Estimates from a network trained on simulations (not simulated directly).

Within ML-HSE06 hybrid DFT, spinel ZnMn2O4 is found to have an electronic dielectric constant of 4.54.
Within ML-r²SCAN+U and HSE06, BiMnO3 [P21/c] is found to have an electronic dielectric constant of 7.35.
Within ML-r2SCAN meta-GGA, Cs2GeTe3O12 [I4] is found to have an ion-clamped dielectric constant (r²SCAN) of 3.85.
PdTiSnO5 [C2/c] was studied in ML-HSE06, on the structure from r²SCAN+U, where its electronic dielectric constant equals 4.69.